Neural-network predictions (not calculations)

When glassy La30.5Hf4.4Al2.4Mg2.4O60.4 is calculated with ML-r²SCAN+rVV10 (remark: a learned potential made the glass), the Young's modulus E is 86 GPa. When glassy zirconium-niobium-molybdenum-boron (29 at.% Zr, 21 at.% Nb, 9 at.% Mo and 41 at.% B) is calculated with ML-r2SCAN meta-GGA (remark: a learned potential made the glass; the modulus is about 15% above a fully relaxed glass's), the Young's modulus E is 183 GPa. When glassy germanium-antimony-tellurium-selenium (20 at.% Ge, 26 at.% Sb, 28 at.% Te and 26 at.% Se) is calculated with ML-r²SCAN+rVV10 (remark: a learned potential made the glass), the Young's modulus E is 22.7 GPa. When melt-quenched amorphous calcium-lanthanum-niobium (53 at.% Ca, 27 at.% La and 20 at.% Nb) is calculated with ML-r2SCAN meta-GGA (remark: a learned potential made the glass; the modulus is about 15% above a fully relaxed glass's), the Young's modulus E is 22.6 GPa. We ran ML-r²SCAN+rVV10 on glassy Si18.5Ba16.9P3.1O61.5 (remark: a learned potential made the glass) and found that its Young's modulus E is 49.9 GPa. When amorphous Hf80Al20 oxynitride with 18% N is calculated with ML-r²SCAN+rVV10 (remark: a learned potential made the glass), the Young's modulus E is 160 GPa. We ran ML-r²SCAN+rVV10 on amorphous Sn63Ge30Zr4As3 oxide (remark: a learned potential made the glass) and found that its Young's modulus E is 105 GPa. When glassy niobium-nitrogen-hydrogen (44 at.% Nb, 51 at.% N and 5 at.% H, mass density 2.577 g cm⁻³) is calculated with ML-r²SCAN+rVV10 (remark: a learned potential made the glass), the Young's modulus E is 223 GPa. When glassy B19.4Ti8.8Zr8.4O63.4 is calculated with ML-r²SCAN+rVV10 (remark: a learned potential made the glass), the Young's modulus E is 81 GPa. We ran ML-r²SCAN+rVV10 on glassy Hf19.1Si15O61.3N4.6 (remark: a learned potential made the glass) and found that its Young's modulus E is 111 GPa. When amorphous Ti50B43Sc7 is calculated with ML-r2SCAN meta-GGA (remark: a learned potential made the glass; the modulus is about 15% above a fully relaxed glass's), the Young's modulus E is 184 GPa. When glassy germanium-arsenic-selenium (23 at.% Ge, 25 at.% As and 52 at.% Se) is calculated with ML-r²SCAN+rVV10 (remark: a learned potential made the glass), the Young's modulus E is 19.0 GPa. We ran ML-r²SCAN+rVV10 on amorphous P41Y11Se48 (remark: a learned potential made the glass) and found that its Young's modulus E is 23.2 GPa. When glassy gallium-magnesium-tellurium (40 at.% Ga, 15 at.% Mg and 45 at.% Te) is calculated with ML-r²SCAN+rVV10 (remark: a learned potential made the glass), the Young's modulus E is 41.5 GPa. When non-crystalline (SiO2)0.764(TiO2)0.188(Y2O3)0.047 is calculated with ML-r²SCAN+rVV10 (remark: a learned potential made the glass), the Young's modulus E is 67 GPa. We ran ML-r²SCAN+rVV10 on glassy Ga25.3Zn18.3O56.3 (remark: a learned potential made the glass) and found that its Young's modulus E is 99 GPa. We ran ML-r²SCAN+rVV10 on glassy Ge10.8Zr10.4Mg7.5Hf7.2O64.2 (remark: a learned potential made the glass) and found that its Young's modulus E is 116 GPa. We ran ML-r²SCAN+rVV10 on amorphous Zr52Al29Sc10Ta9 oxide (remark: a learned potential made the glass) and found that its Young's modulus E is 139 GPa. We ran ML-r²SCAN+rVV10 on amorphous Fe90Si10 oxide (remark: a learned potential made the glass) and found that its Young's modulus E is 95 GPa. When glassy Si26.7Y11.1La3.3O26.5N32.4 is calculated with ML-r²SCAN+rVV10 (remark: a learned potential made the glass), the Young's modulus E is 135 GPa. When glassy Hf17Sr14.6La7.9O60.5 is calculated with ML-r²SCAN+rVV10 (remark: a learned potential made the glass), the Young's modulus E is 84 GPa. We ran ML-r²SCAN+rVV10 on glassy Al13.5Hf12.4Sc11.6O62.5 (remark: a learned potential made the glass) and found that its Young's modulus E is 146 GPa. We ran ML-r²SCAN+rVV10 on melt-quenched amorphous gallium-zirconium-germanium (63 at.% Ga, 25 at.% Zr and 12 at.% Ge) (remark: a learned potential made the glass) and found that its Young's modulus E is 94 GPa. When amorphous N42Si58 at 3.029 g/cm³ is calculated with ML-r²SCAN+rVV10 (remark: a learned potential made the glass), the Young's modulus E is 225 GPa.